Neural-network predictions for materials that may not exist:

When the (10-1) surface of Sc4ZrCo (space group C2/m) is calculated with ML-RPBE, the DFT (RPBE) adsorption energy for C* is 0.27 eV. When a (110) slab of Ni5InCu4 (space group P4/mmm) is calculated with ML-RPBE, the DFT (RPBE) adsorption energy for O* is 0.39 eV.